Calculated results with some random noise added

| Compound | Space group | Case | Theory | Remark | Result |
|---|---|---|---|---|---|
| zinc-blende ZnTe | - | V_{Zn}-mediated Cd_{Zn} diffusion, 2- charge state | approximate DFT (r2SCAN) | - | 3D migration energy barrier E_m 1.03 eV |
| AlAs | F-43m | Hf migration by the vacancy mechanism, zinc-blende, on Al's site, paired with a vacancy of Al, charge -2 | approximate DFT (r2SCAN) | - | 3D migration energy barrier E_m 1.7 eV |
| β-gallium oxide | - | diffusion of interstitial Ti, 4+ charge state | approximate DFT (r2SCAN) | - | migration barrier along [0 0 1] 0.55 eV |
| diamond-cubic silicon | - | diffusion of interstitial B, 1+ charge state | approximate DFT (r2SCAN) | - | 3D migration energy barrier E_m 0.95 eV |
| GaAs | F-43m | Sc migration by the vacancy mechanism, zinc-blende, on Ga's site, paired with a vacancy of Ga, charge -3 | approximate DFT (r2SCAN) | - | 3D migration energy barrier E_m 2.56 eV |
| polar orthorhombic hafnium oxide | - | diffusion of interstitial Cr, neutral charge state, unpaired electrons: 2 | approximate DFT (r2SCAN) | If the spin changes on the way, to 4 unpaired electrons, the barrier in r2SCAN could be as low as 1.75 eV; If the spin changes on the way, to 4 unpaired electrons, the barrier in HSE06 could be as low as 1.60 eV | migration barrier along [0 0 1] 2.34 eV |
| garnet YAG | - | diffusion of interstitial In, 1+ charge state | approximate DFT (r2SCAN) | - | 3D migration energy barrier E_m 0.23 eV |
| wurtzite gallium nitride | - | diffusion of interstitial La, 3+ charge state | approximate hybrid DFT (HSE06) | In r2SCAN a form with the displaced host atom further from the guest, or the host further rearranged, lies up to 0.8 eV below the lowest compact form | E_mig within the (0 0 1) plane 1.16 eV |
| hcp ruthenium | - | V_{Ru}-mediated Ge_{Ru} diffusion | approximate DFT (r2SCAN) | - | 3D migration energy barrier E_m 2.26 eV |
| Si2N2O | Cmc21 | Sn migration by the interstitial mechanism, orthorhombic, charge 0 | approximate DFT (r2SCAN) | - | migration barrier along [0 0 1] 1.05 eV |
| GeO2 | P42/mnm | Mn migration by the interstitial mechanism, rutile, charge +1, unpaired electrons: 4 | approximate DFT (r2SCAN) | At the lowest form or the saddle a carrier is only weakly bound, and spreads over much of the supercell | migration barrier along [0 0 1] 0.77 eV |
| Ag | Fm-3m | Sn migration by the vacancy mechanism, fcc, on Ag's site, paired with a vacancy of Ag | approximate DFT (r2SCAN) | - | 3D migration energy barrier E_m 0.29 eV |